formula  space group  case  functional  remark  result
Mg3Pt4Ge4  Immm  (114) surface  ML-DFT-r2SCAN  -  H adsorption energy (r2SCAN) -0.3 eV
a-Si0.58Al0.28Ca0.14Ox  -  -  ML-r2SCAN+rVV10  a learned potential made the glass  E-modulus 76 GPa
AlMg2CuS4  I-42m, tetragonal  Mg vacancy (VMg)  ML-r2SCAN with HSE06 band edges  further charges may be stable  (1-/0) acceptor level above the valence band 0.9 eV
Ag(001)/KBr(001)  -  -  ML-r2SCAN+rVV10  this method failed a lab check  W_sep 0.4 J/m^2
Fe8B3WC2  I-43d  (332) surface  ML-DFT-r2SCAN  -  work function 4.5 eV
SnGa2ZnP4  Pmn2_1, orthorhombic  -  ML-DFT-HSE06  -  estimated E_g 1.9 eV
single-layer SnSe/Rh(111) interface  -  -  ML-r2SCAN+rVV10  -  work of adhesion W_adh for rigid separation 2.0 J/m^2
interface of KTaO3 with SrSnO3, coherently strained to (001)-oriented BaSnO3  -  -  an ML model of a dielectric-dependent hybrid+SOC  this method failed a lab check  conduction band offset (SrSnO3 relative to KTaO3) -0.1 eV